Estimated by a model fitted to DFT

{"formula": "Ge", "sg": "Fd-3m", "case": "C(i) in charge state -1, diamond-cubic", "xc": "ML-predicted r2SCAN", "migration enthalpy [eV]": 0.42}
{"formula": "tetragonal SrTiO3", "case": "As interstitial in the +3 charge state", "xc": "surrogate HSE06", "energy barrier for diffusion (excluding formation) [eV]": 1.06}
{"formula": "monoclinic ZrO2", "case": "interstitial Al [-1]", "xc": "surrogate r2SCAN", "migration barrier [eV]": 2.19}
{"formula": "SiGe", "sg": "F-43m", "case": "Co migration by the interstitial mechanism, ordered zinc-blende, charge 0", "xc": "ML-predicted r2SCAN", "hopping barrier for long-range diffusion [eV]": 0.42}
{"formula": "zinc-blende GaSb", "case": "mobile interstitial Br, q = +1", "xc": "ML-estimated HSE06", "migration barrier [eV]": 1.11}
{"formula": "4H-SiC", "case": "vacancy-mediated Lu_C (V_C partner) in the +1 charge state", "xc": "surrogate HSE06", "activation energy for migration [eV]": 5.85}
{"formula": "La2O3", "case": "Ta(i) in the +3 charge state, hexagonal", "xc": "ML-HSE06", "activation energy for migration [eV]": 1.79}
{"formula": "Al2O3", "case": "Si_O + V_O complex in the -2 charge state, corundum", "xc": "estimated r2SCAN", "rate-limiting migration barrier [eV]": 5.04}